1. Au2CdGaSe4 [Pmn21], Au and Cd on each other's sites, charge: 0: ML-r²SCAN ΔE for site exchange of a nearby atom pair 0.2 eV
2. triclinic SiZrO$_4$ [P-1, triclinic], (Si_Zr + Zr_Si) defect complex, charge: 0: ML-r²SCAN ΔE for site exchange of a nearby atom pair 4.3 eV
3. monoclinic K$_3$Na$_2$PuO$_6$ [C2/m, monoclinic], (K_Na + Na_K) defect complex, charge: 0: ML-r²SCAN ΔE for site exchange of a nearby atom pair 0.4 eV
4. orthorhombic SnCo$_2$Sb$_4$ [Cmcm, orthorhombic], (Sb_Sn + Sn_Sb) defect complex, charge: 0: ML-r²SCAN+rVV10 ΔE for site exchange of a nearby atom pair 0.4 eV
5. monoclinic Sc$_2$CuAl [C2/m, monoclinic], (Al_Cu + Cu_Al) defect complex, charge: 0: ML-r²SCAN ΔE for site exchange of a nearby atom pair 0.2 eV
6. triclinic BiMgMnO$_6$ [P-1, triclinic], (Mn_Bi + Bi_Mn) defect complex, charge: 0: ML-r²SCAN ΔE for site exchange of a nearby atom pair 1.1 eV
7. cubic In$_3$PS$_4$ [I-43m, cubic], (P_S + S_P) defect complex, charge: 0: ML-r²SCAN+rVV10 ΔE for site exchange of a nearby atom pair 1.1 eV
8. monoclinic Ga$_2$V$_4$O$_{13}$ [P2$_1$/c, monoclinic], interchange of one Ga atom and one V atom, charge: 0: ML-r²SCAN+U ΔE for site exchange of a nearby atom pair 1.7 eV
9. tetragonal CaYZnAl [P4mm, tetragonal], (Zn_Ca + Ca_Zn) defect complex, charge: 0: ML-r²SCAN ΔE for site exchange of a nearby atom pair 1.6 eV
10. SiS2 [P-3m1], S and Si on each other's sites, charge: 0: ML-r²SCAN+rVV10 ΔE for site exchange of a nearby atom pair 5.3 eV
11. TaSb7Te14S44 [C2/m], S and Te on each other's sites, charge: 0: ML-r²SCAN ΔE for site exchange of a nearby atom pair 0.1 eV
12. ordered In$_{0.5}$Ga$_{0.5}$AlO$_3$ [C2/c], Ga–Al antisite pair, charge: 0: ML-r²SCAN ΔE for site exchange of a nearby atom pair -0.1 eV
13. orthorhombic Cu$_3$TeS$_2$ [Imm2, orthorhombic], (Te_Cu + Cu_Te) defect complex, charge: 0: ML-r²SCAN ΔE for site exchange of a nearby atom pair 1.9 eV
14. PdCu2 [Fd-3m], Cu and Pd on each other's sites, charge: 0: ML-r²SCAN ΔE for site exchange of a nearby atom pair 0.4 eV
15. Mn5Ga8 [C222], Ga and Mn on each other's sites, charge: 0: ML-r²SCAN ΔE for site exchange of a nearby atom pair 0.5 eV
16. monoclinic CoNbO$_4$ [C2/c, monoclinic], (Co_Nb + Nb_Co) defect complex, charge: 0: ML-r²SCAN ΔE for site exchange of a nearby atom pair 1.6 eV